Rough figures, taken from calculations and perturbed at random

| Formula | Symmetry | System | Method | Remark | Result |
|---|---|---|---|---|---|
| monoclinic HfO2 | P21/c | Lu on Hf's site next to interstitial Cu | approximate HSE | - | pairing energy for Lu_Hf′ + Cu_i^{••} ⇌ (Lu_Hf–Cu_i)^{•} (energy cost of separating the pair) 0.88 eV |
| 4H-SiC | P63mc | Ga on Si's site next to Si on C's site | approximate HSE | Ga_Si–Si_C can rearrange into a lower defect | pairing energy for EF at midgap (energy cost of separating the pair) -0.09 eV |